Estimates, from a fitted model

At 300 K, As2Au has an ML-estimated thermal conductivity k of 24.6 W/(m K).